Estimated by a model fitted to DFT

{"formula": "Sc2O3", "sg": "Ia-3", "case": "B_i(+1), bixbyite", "xc": "ML-r2SCAN", "migration barrier [eV]": 1.48}
{"formula": "4H-SiC", "case": "I_int carrying total charge +1", "xc": "surrogate r2SCAN", "migration energy [eV]": 1.88}
{"formula": "GaN", "case": "mobile interstitial Zn in charge state 0, wurtzite", "xc": "ML-HSE06", "energy barrier for diffusion (excluding formation) [eV]": 0.67}
{"formula": "ZrO2", "sg": "P42/nmc", "case": "Se in interstitial configuration in charge state 0, tetragonal", "xc": "ML-predicted r2SCAN", "long-range migration barrier [eV]": 0.98}
{"formula": "BN", "sg": "P63/mmc", "case": "Co_int(0), hexagonal", "xc": "estimated HSE06", "energy barrier for diffusion (excluding formation) [eV]": 0.17}
{"formula": "orthorhombic Si2N2O", "case": "Mn on interstitial sites with charge +3", "xc": "surrogate r2SCAN", "migration barrier [eV]": 0.64}
{"formula": "yttrium oxide (Y₂O₃)", "sg": "No. 206", "case": "interstitial vanadium diffusion, bixbyite, q=+3", "xc": "ML-HSE", "migration barrier [eV]": 1.91}
{"formula": "CaF2", "sg": "Fm-3m", "case": "mobile interstitial Ga in charge state +3, fluorite-type", "xc": "ML-predicted r2SCAN", "activation energy for migration [eV]": 1.88}